Surrogate-model predictions

When the Zr_Al-C_i complex in alpha-Al2O3 (space group R-3c) is calculated with surrogate HSE06 (remark: shallow levels aren't counted), the +2/+1 thermodynamic level (from VBM) is 3.07 eV.
When substitutional Ca on the B site next to Be at a site normally held by B in hexagonal BN is calculated with ML-HSE06 (remark: shallow levels aren't counted), the thermodynamic -1/-2 level above the valence band is 3.57 eV.
We ran ML-estimated HSE06 on Ag on Zr's site next to B on Zr's site in monoclinic ZrO2 (remark: shallow levels aren't counted) and found that its thermodynamic -2/-3 level above the valence band is 2.1 eV.
When a Co atom at an interstitial site beside substitutional Li on the Zr sublattice in HfZrO4 (space group Pc) (an ordered alloy) is calculated with ML-HSE06 (remark: shallow levels aren't counted), the thermodynamic +1/0 level above the valence band is 1.86 eV.
We ran ML-predicted HSE06 on an extra F atom between lattice sites in the first coordination shell of one S atom in place of a host O atom in beta-Ga2O3 (space group C2/m) (remark: shallow levels aren't counted) and found that its transition level for +1/-1 relative to the VBM is 2.38 eV.
We ran ML-estimated HSE06 on Na in place of one Ge atom beside Mg on the Ge site in rutile GeO2 (remark: shallow levels aren't counted) and found that its E(-4/-5) − E_VBM is 2.94 eV.
We ran ML-estimated HSE06 on the nearest-neighbour pair of C on the O sublattice and substitutional Te on the O site in polar orthorhombic HfO2 (remark: shallow levels aren't counted) and found that its (0/-2) level measured from the valence band maximum is 3.78 eV.
When the V_Ca defect and O at a site normally held by F side by side in fluorite CaF2 is calculated with surrogate HSE06 (remark: shallow levels aren't counted), the transition level above valence band (+1/0) is 1.76 eV.